Surrogate-model predictions.

Calculations on C$_{26}$Cl$_{38}$N$_2$ (space group #2) with ML-r2SCAN+rVV10 yield an electron density-of-states effective mass of 4.0 m₀. With ML-r2SCAN+rVV10, we obtain for La3YSc3Se8 (space group R-3m) an imaginary part of the interband dielectric function at 1.5 eV of 2.33.